Estimates for ideal, clean interfaces

compound, functional, work of separation W_sep [J/m²]
P4/nmm ZrSiS(001) on P-31c Ti6O(0001), ML-predicted r2SCAN+rVV10, 3.08